Predictions of a model fitted to DFT for real and hypothetical materials (not simulated directly).

## CaThTa2O8 (space group C2), O migration by the vacancy mechanism, charge: -2, path: the easiest
ML-r2SCAN on a learned potential's paths results
migration energy barrier: 0.59 eV

## AmOAt (space group Pmm2)
ML-r2SCAN results
formation energy from the elements: -2.41 eV/atom

## In2Al3As5 (space group I-4m2)
ML-r2SCAN+rVV10 results
formation energy from the elements: -0.50 eV/atom

## CuMnO2 (space group C2/m, no. 12)
ML-r2SCAN+U results
elastic shear modulus: 43.2 GPa